Values estimated by a neural network for materials that may not exist:

ML-DFT (LDA) run on MgGaPd2 (space group Cm), (110) surface finished: E_surf = 1.4 J/m^2
ML-r2SCAN on a learned potential's paths run on LaAlO3 (space group R-3c), La migration by the interstitial mechanism, charge: 3, path: the easiest finished: diffusion barrier = 0.8 eV
ML-DFT-r2SCAN run on rhombohedral Rb6PdSi2 (space group R-3m) finished: predicted Eg = 0.0 eV
ML-DFT-r2SCAN run on Ir deposited on ZnO(0001) finished: interfacial energy σ = 2.4 J/m^2
ML-DFT-r2SCAN run on hexagonal chromium diboride (space group P63/mmc) finished: K0 = 295 GPa
ML-r2SCAN+rVV10 with HSE06 band edges run on cubic calcium selenide (space group Fm-3m), La_Ca, at the allowed chemical potentials that minimize its formation energy (remark: further charges may be stable) finished: ΔHf (EF = E_VBM + Eg/2) = -0.7 eV
ML-DFT-r2SCAN run on orthorhombic La3Mg2Zn9 (0 1 0) surface (space group Immm) finished: r2SCAN Ead(CO) = -1.5 eV
ML-DFT-r2SCAN run on NaBa4Sc2La8O18IF2 (space group P42nm) finished: high-frequency relative permittivity = 4.0